Surrogate-model predictions

HfO2 [Pca21], complex of a single Lu atom replacing Hf and the Nb_Hf substitutional defect at nearest-neighbour separation by ML-HSE06 (remark: shallow levels aren't counted) -> E(+1/0) − E_VBM 0.43 eV
SiC [F-43m], diffusing In interstitials, q = +3, 3C by estimated HSE06 -> rate-limiting migration barrier 3.38 eV